hexagonal ordered ZrIn0.8Ga0.2 (P63/mmc) was studied in ML-r²SCAN, where its predicted E_gap equals 0.0 eV.
Cd3Ru/amorphous SiO2 was studied in ML-r²SCAN (remark: a learned potential made the glass; this method failed a lab check), where its effective metal work function equals 3.7 eV.
Within ML-RPBE, the (100) face of orthorhombic Al2ZrO5 (Pnma) is found to have a HCOO adsorption energy (RPBE) of 0.3 eV.
the Yb3Ge5–β-Ga2O3(100) interface was studied in ML-r2SCAN with HSE06 band edges (remark: this method failed a lab check), where its electron barrier height equals 0.1 eV.
monoclinic Sr2Ca6IrPt (C2/m) was studied in ML-r²SCAN, where its enthalpy of formation equals -0.3 eV/atom.
Be5Fe2B2As (P4/mbm) was studied in ML-r²SCAN, where its predicted E_gap equals 0.0 eV.
amorphous La57Zr43 oxynitride with 60% N was studied in ML-r2SCAN+rVV10 (remark: a learned potential made the glass), where its formation energy E_f equals -2.4 eV/atom.
Within ML-HSE06 + SOC, the interface of InGaSb (In content 25%) with HgCdS (Hg content 31.25%) on a (001) GaSb substrate (remark: this method failed a lab check) is found to have a CBO (Hg0.3125Cd0.6875S relative to In0.25Ga0.75Sb) of -0.7 eV.